Values estimated by a neural network for real and hypothetical materials

| crystal | space group | case | method | energy cost of swapping two nearby atoms [eV] |
|---|---|---|---|---|
| ZnWO4 | P-1 | tungsten–zinc anti-site defect pair, charge: 0 | ML-r2SCAN | 4.05 |